Values estimated by a neural network for materials that may not exist.

Within ML-DFT (r2SCAN), Li$_{3}$Pd$_{3}$Cs$_{2}$ (R3m) is found to have a Young's modulus of 19.2 GPa. Within ML-DFT-PBEsol, KBa4Be4V2O6(LaO3)4ICl2 (P42nm) is found to have a Young's modulus of 95 GPa. MgTi5N6 (C2/m) was studied in ML-DFT-PBEsol, where its Young's modulus equals 497 GPa. Pd(SeO$_{4}$)$_{2}$ (C2/m) was studied in ML-r²SCAN+rVV10, where its Young's modulus equals 32.3 GPa.